Learned estimates of DFT results for known or invented materials (not simulated directly).

The (11-21) surface of Sr5V3O13 (P-6) (from the bulk band edges) was studied in ML-HSE06, where its E_vac − E_VBM equals 6.46 eV.

Within ML-r2SCAN+rVV10, C6H8N2O3 (P-1) is found to have an electron effective mass of 5.9 m₀.

VInO3 (P63cm) was studied in ML-r2SCAN+U (remark: without LO-TO splitting), where its highest optical phonon frequency at Γ equals 725 cm-1.

Within ML-r2SCAN+rVV10, amorphous Ta0.68Si0.23Te0.09Ox (remark: a learned potential made the glass) is found to have a formation energy per atom of -2.85 eV/atom.

monolayer MoTe2 on Ti2CCl2 was studied in ML-r2SCAN+rVV10 with HSE06 band edges (remark: this method failed a lab check), where its Schottky barrier height for electrons equals 0.96 eV.

Within ML-r2SCAN+rVV10 with HSE06 band edges, the InSe(0001) (P63/mmc)/monoclinic ScNbO4(010) heterointerface is found to have a valence band offset of InSe with respect to ScNbO4 of 2.28 eV.

amorphous Hf0.62Sr0.31Ta0.07Ox was studied in ML-r2SCAN+rVV10 (remark: a learned potential made the glass), where its mass density equals 7.69 g/cm^3.

Within ML-r2SCAN with hybrid band edges, an amorphous Sn0.9P0.1O1.76N0.2 gate dielectric on GaN (remark: a learned potential made the glass; this method failed a lab check) is found to have an electron barrier height of -0.71 eV.

I41/amd TiO2(101) on Pnnm FeSe2(010) was studied in ML-r2SCAN+rVV10 with HSE06 band edges, where its valence band offset of TiO2 with respect to FeSe2 equals -2.73 eV.

TaMnCo2 (Fm-3m) was studied in ML-r²SCAN, where its electron-phonon resistivity at 300 K equals 19.0 μΩ cm.

Within ML-DD-RSH-CAM, a Li-on-Mg substitution in MgTi2O2(PO4)2 (P21/c) (remark: further charges may be stable) is found to have an E(-1/0) - E_VBM of 2.40 eV.

Within ML-r²SCAN, CdAu2SnS4 (Cmc21) is found to have a compression modulus of 29.3 GPa.

B16TiGe11O47(O2) (P1) was studied in ML-HSE06, where its estimated bandgap equals 4.74 eV.

MgN2O4 (P21/c) was studied in ML-r²SCAN, where its formation energy per atom equals -1.03 eV/atom.

Y2CoB2 (10-12) (P3m1) was studied in ML-r²SCAN, where its work function equals 3.06 eV.

amorphous Al80B12Si8 oxide was studied in ML-r2SCAN+rVV10 (remark: a learned potential made the glass), where its formation energy per atom equals -3.11 eV/atom.

BaSc2Si3O10 (001) (P21/m) (from the bulk band edges) was studied in ML-r²SCAN, where its E_vac − E_VBM equals 6.99 eV.

Mg3Cd3Si4Sn2Sb4As8 (P3) was studied in ML-r²SCAN, where its estimated bandgap equals 0.54 eV.

MgScSbO6 (P42nm) (calculated at 300 K) was studied in ML-r²SCAN, where its isotope-pure lattice thermal conductivity (LTC) equals 11.8 W/m·K.

Within ML-r²SCAN, ordered Ba0.5Sr0.5Hf (Amm2) is found to have a compression modulus of 24.4 GPa.

Within ML-r²SCAN, Ba2Nb2O5N (P4mm) is found to have a formation energy per atom of -2.82 eV/atom.

FePd2Cu2 (C2/m) was studied in ML-r²SCAN, where its free-carrier plasma frequency equals 5.68 eV.

MgPdPt2 (P4/mmm) was studied in ML-r²SCAN, where its formation energy per atom equals -0.57 eV/atom.

Within ML-r2SCAN+rVV10, Rh4PbSnBi2 (P4mm) is found to have an estimated bandgap of 0.00 eV.

Within ML-r2SCAN on a learned potential's paths, interstitial I (I_i) diffusion in I (Fm-3m) (path: the easiest) is found to have a migration energy barrier of 0.18 eV.

Within ML-r²SCAN, amorphous W38Zr36Y26 oxynitride with 40% N (remark: a learned potential made the glass) is found to have a DC dielectric constant of 22.2.

a RuO2(110) contact to 1L-MoSi2N4 was studied in ML-r2SCAN+rVV10 with HSE06 band edges (remark: this method failed a lab check), where its Schottky barrier height for electrons equals 1.49 eV.

Ta12Fe3Bi2As (I41/amd) was studied in ML-PBEsol, where its compression modulus equals 169 GPa.

CuCdSi3As5 (P-1) was studied in ML-r²SCAN, where its ion-clamped dielectric constant (r²SCAN) equals 13.7.

Within ML-r²SCAN, C3W2O12 (Pbcn) (remark: without LO-TO splitting) is found to have a highest optical phonon frequency at Γ of 1614 cm-1.

BaGe(NbO4)2 (C2/m) was studied in ML-HSE06 (remark: without LO-TO splitting), where its highest optical phonon frequency at Γ equals 934 cm-1.

Within ML-r2SCAN+rVV10, monolayer BiOCl on ZrSiSe is found to have a W_ad (unrelaxed) of 0.22 J m⁻².